# Values estimated by a neural network

At the ML-GW (G0W0@r²SCAN) level, monoclinic PdTi2Sr3K2O10 [P2_1, no. 4] shows an estimated band gap of 2.8 eV. At the ML-r²SCAN+rVV10 level, monoclinic K8O3Cl2 [C2/m, no. 12] shows a formation energy of -1.5 eV per atom. According to ML-r²SCAN+rVV10, a (105)-oriented surface of orthorhombic Pt3CaO6 [Immm, no. 71] has a work function of 5.5 eV. At the ML-hybrid DFT (HSE06) level, rhombohedral HfRuP3O11 [R-3c, no. 167] shows an electronic permittivity of 3.0. At the ML-r²SCAN+rVV10 level, amorphous Sb63As14Te23 (remark: a learned potential made the glass) shows a formation energy of 0.1 eV/atom. According to ML-r²SCAN+U, a (311)-oriented surface of normal spinel cobalt gallate has a surface energy of 1.6 J/m². According to ML-DFT (r2SCAN), a dilute Sr solute in Pd [Fm-3m] has a heat of solution from its element of -0.6 eV. At the ML-DFT (r2SCAN) level, the (100) surface of Ca2ThMoO4(AsO4)2 [I41/amd] shows an ionization energy of 7.6 eV.